Machine-learning estimates for possibly hypothetical materials (not simulated directly)

[ML-r2SCAN+rVV10] Fm-3m ZrN(100) on I-42d CuGaS2(110) (remark: this method failed a lab check): work of separation = 1.35 J/m²
[ML-r2SCAN+rVV10] orthorhombic Cu3Sn (001) with a cubic CdS (111)B overlayer (remark: this method failed a lab check): work of separation = 1.12 J/m²
[ML-r2SCAN+rVV10] body-centered cubic W (110) with a trigonal GeO2 (10-10) overlayer (remark: this method failed a lab check): work of separation = 3.55 J/m²
[ML-r2SCAN+rVV10] cubic SiC2N4 (111) with an orthorhombic Pd2B (101) overlayer (remark: this method failed a lab check): work of separation = 1.09 J/m²
[ML-r2SCAN+rVV10] monoclinic Ga2O3 (100) with a columbite-type CaNb2O6 (100) overlayer (remark: this method failed a lab check): work of separation = 0.82 J/m²
[ML-r2SCAN+rVV10] orthorhombic Si2CN4 (100) with a trigonal MgBr2 (0001) overlayer (remark: this method failed a lab check): work of separation = 0.17 J/m²
[ML-r2SCAN+rVV10] trirutile MgSb2O6 (101) with an orthorhombic ScSi (001) overlayer (remark: this method failed a lab check): work of separation = 2.87 J/m²
[ML-r2SCAN+rVV10] orthorhombic Ni2Si (001) with a cubic Xe (100) overlayer (remark: this method failed a lab check): work of separation = 0.24 J/m²
[ML-r2SCAN+rVV10] hexagonal SrP (10-10) with a cubic TmMg (110) overlayer, lattice match 2 (remark: this method failed a lab check): work of separation = 1.63 J/m²
[ML-r2SCAN+rVV10] cubic GaAs (110) with a cubic C (111) overlayer (remark: this method failed a lab check): work of separation = 3.06 J/m²
[ML-r2SCAN+rVV10] cubic BaSnO3 (110) with an α-Ga (001) overlayer (remark: this method failed a lab check): work of separation = 1.42 J/m²
[ML-r2SCAN+rVV10] cubic RbCl (100) with a tetragonal TaP (001) overlayer (remark: this method failed a lab check): work of separation = 0.57 J/m²
[ML-r2SCAN+rVV10] orthorhombic RuB2 (001) with an orthorhombic NiGe (001) overlayer (remark: this method failed a lab check): work of separation = 3.22 J/m²
[ML-r2SCAN+rVV10] P42/mnm RuO2(110) on Ibam Ti6Ge5(110) (remark: this method failed a lab check): work of separation = 4.26 J/m²
[ML-r2SCAN+rVV10] hexagonal CrSi2 (10-10) with a B3 AlSb (110) overlayer, lattice match 2 (remark: this method failed a lab check): work of separation = 1.92 J/m²
[ML-r2SCAN+rVV10] tetragonal SnF4 (001) with a tetragonal MnIr (101) overlayer (remark: this method failed a lab check): work of separation = 0.80 J/m²